Surrogate-model predictions

ML-predicted r2SCAN gives Nb migration by the interstitial mechanism in YOF (R-3m) (rhombohedral, charge +3) a long-range migration barrier of 1.97 eV. ML-HSE06 predicts that the 1NN complex of the F-on-S substitution with substitutional La on the W site in bulk 2H-WS2 has a binding energy for F_S(0) + La_W(-1) → F_S–La_W(-1) of 1.86 eV.